ML estimates (not simulated directly).

With ML-DFT-r2SCAN, we obtain for melt-quenched amorphous Ba0.8P0.2O1.3 (remark: a learned potential made the glass) a static relative permittivity ε_r of 15.3. With ML-HSE06 + spin-orbit coupling, we obtain for the Al0.3125Ga0.6875As–Al0.5625Ga0.4375As0.375Sb0.625 heterointerface on GaAs(110) (remark: this method failed a lab check) a CBO (Al0.5625Ga0.4375As0.375Sb0.625 relative to Al0.3125Ga0.6875As) of -0.20 eV.